Machine-learning estimates, not calculations

When P4/mmm K2PtCl4(001) on Pm-3m RbCaF3(100) is calculated with ML-estimated r2SCAN+rVV10, the ideal work of separation is 0.46 J m-2.
When CuAu(101) on CaTiO3(001) (orthorhombic perovskite structure) is calculated with ML-estimated r2SCAN+rVV10 (remark: this method failed a lab check: a work of adhesion's change between two substrates), the ideal work of separation is 0.76 J m-2.
When P-6m2 WC(10-10) on P-3m1 Co2AlSi2(0001) is calculated with ML-estimated r2SCAN+rVV10, the ideal work of separation is 3.35 J m-2.
We ran ML-estimated r2SCAN+rVV10 on Sn (100) on top of B-terminated CuAl2-structured W2B (001) (remark: this method has passed no lab check, and failed one on pairs that react) and found that its ideal work of separation is 1.73 J m-2.